compound, symmetry, case, functional, swap energy ΔE_swap for two nearby atoms [eV]
CsPaIrO6 (cesium protactinium iridium oxide), Imma, "pair of Pa_Cs and Cs_Pa antisite defects, charge: 0", ML-r2SCAN meta-GGA, 3.94
Hf2Mo3WO16 (hafnium molybdenum tungsten oxide), P1, "pair of Hf_W and W_Hf antisite defects, charge: 0", ML-r2SCAN+rVV10, 1.41
UGeO4, I41md, "U and Ge on each other's sites, charge: 0", ML-r2SCAN+U, 0.87
Zr2Rh, I4/mmm, "Rh and Zr on each other's sites, charge: 0", ML-r2SCAN meta-GGA, 2.36
EuNb2O4 (europium niobium oxide), Pbcm, "pair of Nb_Eu and Eu_Nb antisite defects, charge: 0", ML-r2SCAN meta-GGA, 5.52
NiCrO4, C2/m, "Cr and Ni on each other's sites, charge: 0", ML-r2SCAN+U, 2.78
CoB3As2P2, Pca21, "pair of Co_B and B_Co antisite defects, charge: 0", ML-r2SCAN meta-GGA, 2.68
Mn2W3PuS8 (manganese tungsten plutonium sulfide), Pmna, "pair of W_Pu and Pu_W antisite defects, charge: 0", ML-r2SCAN meta-GGA, 3.74
Pd-Ti-Al compound Pd2TiAl, Fm-3m, "pair of Pd_Al and Al_Pd antisite defects, charge: 0", ML-r2SCAN meta-GGA, 1.04
HgCTe, Pmma, "pair of Te_Hg and Hg_Te antisite defects, charge: 0", ML-r2SCAN meta-GGA, 1.97
LaSnGe4Mo, P63/mmc, "Mo and Ge on each other's sites, charge: 0", ML-r2SCAN meta-GGA, 3.02
LaFeWO6, Pc, "La and W on each other's sites, charge: 0", ML-r2SCAN meta-GGA, 3.95